Estimated by a model fitted to DFT

formula & symmetry & case & functional & remark & result \\
\hline
o-hafnia & #29 & Li$_{\mathrm{Hf}}$–Lu$_{\mathrm{Hf}}$ pair & ML-predicted hybrid DFT (HSE06) & - & binding energy for Li$_{\mathrm{Hf}}^{+1}$ + Lu$_{\mathrm{Hf}}^{-1}$ ⇌ (Li$_{\mathrm{Hf}}$–Lu$_{\mathrm{Hf}}$)$^{0}$ (positive if bound) 0.96 eV \\
corundum (aluminum oxide) & - & F$_{\mathrm{O}}$–Sn$_{\mathrm{Al}}$ pair & ML-hybrid DFT (HSE06) & shallow levels aren't counted & (0/+2) charge transition level below the CBM 3.27 eV \\
wurtzite aluminum nitride & - & Sr$_{\mathrm{Al}}$–Zn$_{\mathrm{Al}}$ pair & ML-hybrid DFT (HSE06) & shallow levels aren't counted & (0/+1) charge transition level below the CBM 4.97 eV \\
4H-silicon carbide & - & P$_{\mathrm{C}}$–Pd$_{\mathrm{Si}}$ pair & estimated hybrid DFT (HSE06) & - & binding energy for P$_{\mathrm{C}}^{+1}$ + Pd$_{\mathrm{Si}}^{-1}$ ⇌ (P$_{\mathrm{C}}$–Pd$_{\mathrm{Si}}$)$^{0}$ (positive if bound) 0.97 eV \\